# Surrogate-model predictions (not first-principles results)

## Sr2P6O17 (space group P21, #4), point defect H_i, in the growth that favours it most
ML-r²SCAN with HSE06 band edges results
remark: further charges may be stable
formation energy with the Fermi level at midgap: 1.31 eV

## Ba3MgO4 (space group Cm, #8), point defect V_Mg, in the growth that favours it most
ML-r²SCAN with HSE06 band edges results
remark: further charges may be stable
formation energy with the Fermi level at midgap: 0.58 eV

## InLiK2As2 (space group Cmce, #64), point defect Au_In, in the growth that favours it most
ML-r²SCAN+rVV10 with HSE06 band edges results
remark: further charges may be stable
formation energy with the Fermi level at midgap: 1.02 eV

## Mo5Bi14O36 (space group C2, #5), point defect Ga_i
an ML model of the study of a defect (r²SCAN, against HSE06's band edges, with one trapped carrier's self-interaction removed) results
remark: further charges may be stable
E_form (mid-gap Fermi level, growth conditions favoring the defect): 0.98 eV

## Y4As2Se3 (space group Cc, #9), point defect Y_i, in the growth that favours it most
ML-r²SCAN+rVV10 with HSE06 band edges results
remark: further charges may be stable
formation energy with the Fermi level at midgap: 0.40 eV

## InCrNbTh4Te2O13 (space group P1, #1), point defect Ni_i
an ML model of the study of a defect (r²SCAN, against HSE06's band edges) results
remark: further charges may be stable
E_form (mid-gap Fermi level, growth conditions favoring the defect): 1.67 eV

## RhAgO2 (space group R-3m, #166), point defect Se_O, in the growth that favours it most
ML-r²SCAN with HSE06 band edges results
remark: further charges may be stable
formation energy with the Fermi level at midgap: 1.92 eV

## InSbS (space group C2/m, #12), point defect As_S, in the growth that favours it most
ML-r²SCAN+rVV10 with HSE06 band edges results
remark: further charges may be stable
formation energy with the Fermi level at midgap: 0.61 eV

## ZnCu2SiTe2S2 (space group C2, #5), point defect P_Si, in the growth that favours it most
ML-r²SCAN with HSE06 band edges results
remark: further charges may be stable
formation energy with the Fermi level at midgap: 2.26 eV

## MoMgO4 (space group C2/m, #12), point defect Pd_Mg, in the growth that favours it most
ML-r²SCAN with HSE06 band edges results
remark: further charges may be stable
formation energy with the Fermi level at midgap: 0.88 eV

## ordered Hg0.25Zn0.75Te (space group I-42m, #121), point defect Br_i
an ML model of the study of a defect (r²SCAN, against HSE06's band edges) results
remark: further charges may be stable
E_form (mid-gap Fermi level, growth conditions favoring the defect): 2.52 eV

## SnS (space group Pnnm), Te on S's site, in the growth that favours it most
ML-r²SCAN with HSE06 band edges results
remark: further charges may be stable
formation energy with the Fermi level at midgap: 0.15 eV

## InZnAsTe (space group R3m, #160), point defect Sc_Zn, in the growth that favours it most
ML-r²SCAN+rVV10 with HSE06 band edges results
remark: further charges may be stable
formation energy with the Fermi level at midgap: 1.14 eV

## CaNa4P2 (space group R-3m, #166), point defect Na_Ca, in the growth that favours it most
ML-r²SCAN with HSE06 band edges results
remark: further charges may be stable
formation energy with the Fermi level at midgap: 0.31 eV

## Ga4AsN3 (space group P-43m, #215), point defect As_N, in the growth that favours it most
ML-r²SCAN with HSE06 band edges results
remark: further charges may be stable
formation energy with the Fermi level at midgap: 2.24 eV

## SrY2O4 (space group Fd-3m), Y vacancy, in the growth that favours it most
ML-r²SCAN with HSE06 band edges results
remark: further charges may be stable
formation energy with the Fermi level at midgap: 2.41 eV

## ZnAl2SiN4 (space group I-42m), Zn on Al's site, in the growth that favours it most
ML-r²SCAN with HSE06 band edges results
remark: further charges may be stable
formation energy with the Fermi level at midgap: 1.16 eV

## Mo2ZrO8 (space group Pmn21, #31), point defect H_i
an ML model of the study of a defect (r²SCAN, against HSE06's band edges, with one trapped carrier's self-interaction removed) results
remark: further charges may be stable
E_form (mid-gap Fermi level, growth conditions favoring the defect): -0.32 eV

## Li4Ce3YSe8 (space group P-4m2), Pm on Ce's site, in the growth that favours it most
ML-r²SCAN with HSE06 band edges results
remark: further charges may be stable
formation energy with the Fermi level at midgap: 0.25 eV

## ZnGeAsP (space group I212121, #24), point defect As_P, in the growth that favours it most
ML-r²SCAN with HSE06 band edges results
remark: further charges may be stable
formation energy with the Fermi level at midgap: -0.03 eV

## Al3O3N (space group R-3m, #166), point defect C_Al, in the growth that favours it most
ML-r²SCAN with HSE06 band edges results
remark: further charges may be stable
formation energy with the Fermi level at midgap: 4.90 eV

## AlIn2As3 (space group Cc, #9), point defect As_Al, in the growth that favours it most
ML-r²SCAN+rVV10 with HSE06 band edges results
remark: further charges may be stable
formation energy with the Fermi level at midgap: 1.44 eV

## Ca2MgO3 (space group P-3m1), Cl on O's site
an ML model of the study of a defect (r²SCAN, against HSE06's band edges, with one trapped carrier's self-interaction removed) results
remark: further charges may be stable
E_form (mid-gap Fermi level, growth conditions favoring the defect): 0.65 eV

## Ga4CdP4S (space group R3m, #160), point defect H_i, in the growth that favours it most
ML-r²SCAN with HSE06 band edges results
remark: further charges may be stable
formation energy with the Fermi level at midgap: 2.00 eV